Rough figures, taken from calculations and perturbed at random

approximate HSE run on low quartz (silica), (V_{Si}–V_{O}) defect complex finished: acceptor ionization energy (0/-) = 3.29 eV